Approximate values from a learned model for real and hypothetical materials.

When ZnHf(SO4)3 (No. 161) is calculated with ML-r²SCAN shifted to the HSE06 gap, the Abbe no. is 58.5.
When CoTh2P3 (Immm) is calculated with ML-DFT-r2SCAN, the volume magnetization μ_0M is 0.012 T.
We ran ML-DFT-r2SCAN on MgScIr2 (No. 225) and found that its predicted band gap including spin-orbit coupling is 0.00 eV.
When Sc4C2PS (No. 187) is calculated with ML-DFT-r2SCAN, the wavelength of the dip in reflectivity is 525 nm.